Estimates, from a fitted model

Columns: ML-estimated E_g [electronvolts]; ML-estimated mean atomic volume [Å³]; ML-estimated thermal expansion coefficient [10⁻⁶/K]
CsO<sub>12</sub>Ta<sub>3</sub>Te<sub>2</sub> 3.9, 15.46, 8.4
AgIn0.4Al0.6O2 2.7, 12.54, 6.8
Cu$_{0.766}$Ag$_{0.2544}$Tl$_{0.0026}$In$_{1.008}$Te$_{1.969}$ 0.9, 30.3, 8.6
Nb$_3$Cl$_4$F$_4$ 1.3, 18.16, 16.1
Na$_2$Er$_4$ZnCu$_2$Se$_{10}$ 1.7, 23.2, 14.5
Cd0.03Zn0.97S 3.6, 20.0, 6.9
Mg$_{0.9}$Zn$_3$Ni$_{0.1}$Se$_4$ 2.8, 23.4, 7.4
LiNd(MoSe$_4$)$_2$ 1.1, 24.9, 14.6